All results below come from a machine-learned surrogate that estimates what the named method would give; none is a calculation or measurement. Some random noise has been added.

When the Al3Sc(111)/WSi2(001) boundary decorated with P at a coverage of 0.58 ML (remark: not checked against measurements) is treated with ML-predicted r2SCAN, the relaxed work of adhesion is 1.2 J/m^2.
ML-predicted HSE06 | a complex of a titanium atom occupying a gallium lattice site and a strontium atom occupying a gallium lattice site in gallium(III) arsenide (GaAs) | pair binding energy (neutral pair from neutral constituents, positive means attraction) | 2.3 eV
The ML-predicted r2SCAN data give the segregation energy (final minus initial energy as the dopant leaves the semiconductor interior for the best interface site) for a single C interstitial at the interface between a-Ti0.8B0.2O1.63N0.18 and SiGe(100) (remark: an idealized interface; a learned potential made the glass) as -1.0 eV.
We report the ML-predicted r2SCAN+rVV10 work of separation after relaxation for Re(0001) in contact with ZnO(10-10) across an interface containing 2/3 ML of Cl (remark: this method failed a lab check: a work of adhesion's change between two substrates) as 0.5 J/m^2.
The predicted binding energy (positive if they attract) (between neutral defects) for the Cuᵢ–Nᵢ pair in Si-I, using ML-predicted HSE06, is 1.6 eV.
The energy of segregation (dopant at the optimal interface site minus dopant in the semiconductor) obtained with ML-predicted r2SCAN for the N-on-Ge substitution at the interface of Yb3Ge5 (AlB2 type with ordered vacancies) on Ge(100) (remark: an idealized interface) is -2.0 eV.
For reference, the ML-predicted HSE06 Eb (energy released on pairing) for neutral defects for Re_Si–Ru_Si in zinc-blende SiGe (F-43m, modeled as an ordered alloy) is 0.5 eV.
If ML-predicted r2SCAN is used for the In(101)-on-HfSiO4(101) interface carrying 4.0 atoms/nm² of F (remark: not checked against measurements), the resulting work of separation is 1.4 J/m^2.
The short answer is that the ML-predicted HSE06 binding energy (energy cost of separating the pair) for neutral pair from neutral constituents for the Ta-Cl pair (Ta_{i}–Cl_{i}) in zinc blende InP is 1.4 eV.
Q: What is the ML-predicted r2SCAN bulk-to-interface transfer energy (dopant energy at the best interface site minus that in the semiconductor) for a single O interstitial at the Si(111) face beneath a layer of Hf3Si2 (remark: an idealized interface)? A: -2.3 eV.
For the trap binding energy (last interstitial only, all species neutral, positive if trapped) of Pd at an interstitial site trapped by a vacant site bordered by two P in substitutional positions in diamond-cubic Ge, ML-predicted HSE06 yields 3.5 eV.
As for Zn on a host lattice site at an interface site in the Li/Ge(110) stack (remark: an idealized interface), the segregation energy per dopant atom with ML-predicted r2SCAN comes out at about -1.1 eV.
If ML-predicted HSE06 is used for an extra F atom between lattice sites added to a monovacancy with one As substituted in its first shell in Ge (remark: all defects neutral), the resulting stepwise interstitial binding energy is about 1.47 eV.
[ML-predicted HSE06] The binding energy (positive if they attract) (between neutral defects) for a complex of a calcium substitutional on germanium and vanadium in an interstitial position in zinc-blende SiGe (compositionally ordered alloy) is about 2.43 eV.
With ML-predicted HSE06, the association energy for neutral defects (isolated defects minus complex) for arsenic-site nitrogen next to arsenic-site bromine in aluminum arsenide is 0.6 eV.
Our ML-predicted r2SCAN estimate of the relaxed separation energy per unit area for Al3Sc(111)/Sn-terminated Zr2SnC(0001) with P at a dose of 8.6e14 cm^-2 between film and substrate (remark: not checked against measurements) is about 0.7 J/m^2.
This section concerns S replacing O adjacent to a S interstitial in zircon-type ZrSiO₄, whose pair binding energy for neutral pair from neutral constituents (isolated defects minus complex) in ML-predicted HSE06 is 1.0 eV.
